Neural-network predictions for real and hypothetical materials (not first-principles results):

According to ML-DFT-r2SCAN, BaTa₂O₃(PO₄)₂ in R-3c has a longitudinal sound speed of 5.30 km/s.
According to ML-DFT-r2SCAN, YCa₂In in Cmcm has a longitudinal sound speed of 4.12 km/s.